Surrogate-model predictions

According to ML-predicted HSE06, the complex formed by an O vacancy defect and the Li interstitial in baddeleyite-type hafnium(IV) oxide (remark: shallow levels aren't counted) has a (1+/3+) charge transition level above the VBM of 3.4 eV.